# ML estimates for materials that may not exist (not simulated directly)

AgNiSe2 in R-3m
functional: ML-r²SCAN
second-order elastic constant C12: 60 GPa

V2PdAg6 in C2/m
functional: ML-r²SCAN
second-order elastic constant C12: 88 GPa

SrIrF6 in C2/m
functional: ML-r²SCAN
second-order elastic constant C12: 35 GPa

SrEuSb2O2F2 in Cmcm
functional: ML-r²SCAN
second-order elastic constant C12: 34 GPa

ZrVMoIr in F-43m
functional: ML-r²SCAN
second-order elastic constant C12: 130 GPa

PdNi2 in Imm2
functional: ML-r²SCAN
second-order elastic constant C12: 149 GPa

Nb2IrPtRh4 in Cmcm
functional: ML-r²SCAN
second-order elastic constant C12: 199 GPa

Sc2Zn3Ag4Sn in P-3m1
functional: ML-r²SCAN
second-order elastic constant C12: 79 GPa

C22H20Cr2N4O12P2 in P-1
functional: ML-r2SCAN+rVV10
second-order elastic constant C12: 12 GPa

SrYAl29Mo3 in I-42m
functional: ML-r²SCAN
second-order elastic constant C12: 52 GPa

Au4SiP8 in P63mc
functional: ML-r²SCAN
second-order elastic constant C12: 58 GPa

MgZnW2O8 in P1
functional: ML-r2SCAN+U
second-order elastic constant C12: 85 GPa

Sr2VO3N in Cmcm
functional: ML-r²SCAN
second-order elastic constant C12: 77 GPa

La6CoRuIn2 in Fm-3m
functional: ML-r²SCAN
second-order elastic constant C12: 34 GPa

BaTaSe2Sb2 in P4mm
functional: ML-r²SCAN
second-order elastic constant C12: 42 GPa

MgNi2H3 in Cmce
functional: ML-r²SCAN
second-order elastic constant C12: 79 GPa